Compound & Space group & System & Theory & Remark & Result \\
\hline
La$_2$Gd$_2$Si$_2$O$_7$S$_3$ & I4$_1$/amd & - & ML-r2SCAN & - & shear modulus of elasticity 56 GPa \\
RaCo2Ti2O8 & C2/c & (001) surface & ML-r2SCAN & - & surface energy 0.81 J/m2 \\
Gd(OH)$_2$Cl (001) & P2$_1$/m & - & ML-r2SCAN & - & VBM depth below vacuum 7.62 eV \\
monolayer BiOI on Ca2N & - & - & ML-r2SCAN+rVV10 with HSE06 band edges & this method failed a lab check & barrier height Φ$_{Bn}$ -0.73 eV \\
amorphous Si69Mg31 oxynitride with 19% N & - & - & ML-r2SCAN+rVV10 & a learned potential made the glass & formation energy -2.58 eV per atom \\
chalcopyrite ZnSiSb$_2$ (110) & - & from the bulk band edges & ML-HSE06 & - & VBM depth below vacuum 4.85 eV \\
B2 TmIr (221) & - & - & ML-r2SCAN & - & surface energy 1.88 J/m2 \\
CaCN$_2$(01$\bar{1}$2)/InSe(0001) (P$\bar{6}$m2) stack & - & - & ML-r2SCAN+rVV10 & this method failed a lab check & work of separation 0.27 J/m2 \\
MnPt9Ga2 & P4/mmm & Pt migration by the interstitial mechanism, path: the easiest & ML-r2SCAN on a learned potential's paths & - & migration energy barrier 0.64 eV \\
Re$_3$B contact to GaN(000$\bar{1}$) & - & - & ML-r2SCAN & - & interfacial energy per unit area (γ$_{int}$) 2.65 J/m2 \\
OsAs4O12 & Pbcn & - & ML-r2SCAN+U & - & bulk elastic modulus 101 GPa \\
GeCP (210) & Pnma & - & ML-r2SCAN & - & surface energy 0.68 J/m2 \\